Machine-learning estimates, not calculations

cubic Ac(110) deposited on tetragonal CuAu(110) by ML-estimated r2SCAN+rVV10 → work of separation W_sep 2.71 J m⁻²